Learned estimates of DFT results for real and hypothetical materials (not simulated directly)

- LaAu3Zn2 [#194]: ML-DFT (r2SCAN) ε″ (interband, 2 eV) 14